crystal & space group & method & predicted band gap [eV] \\
\hline
Na2CrF5 (sodium chromium fluoride) & C2/c, no. 15 & ML-HSE & 5.39 \\